compound	space group	functional	remark	theoretical minimum κL [W m⁻¹ K⁻¹]
trigonal Ca3Ni2Zn2Ge4	P-3m1, No. 164	ML-r²SCAN	probably metallic, and in good metals electrons carry most of the heat	0.78
monoclinic C6H6ZnN8O4	P21/c, No. 14	ML-r2SCAN+rVV10	-	1.0
monoclinic CaMgCu2	C2/m, No. 12	ML-r2SCAN+rVV10	probably metallic, and in good metals electrons carry most of the heat	0.68
Hf3SiN	Cmcm	ML-r²SCAN	probably metallic, and in good metals electrons carry most of the heat	1.0
tetragonal SrCa6Sn2	P4/mmm, No. 123	ML-r²SCAN	probably metallic, and in good metals electrons carry most of the heat	0.49
tetragonal LaPS4	I41/acd, No. 142	ML-r²SCAN	-	0.60
Tb2Mo3Si4	P21/c	ML-r²SCAN	probably metallic, and in good metals electrons carry most of the heat	1.1
triclinic C4H6N2O4S	P-1, No. 2	ML-r2SCAN+rVV10	-	1.0
tetragonal Sr2V4B3	I-4m2, No. 119	ML-r²SCAN	probably metallic, and in good metals electrons carry most of the heat	1.0
monoclinic AgPtO2	P2/m, No. 10	ML-r²SCAN	-	0.81
monoclinic Ti5HfC6	C2/m, No. 12	ML-r²SCAN	probably metallic, and in good metals electrons carry most of the heat	2.3
monoclinic BiNb2O7	Cm, No. 8	ML-r2SCAN+rVV10	-	1.1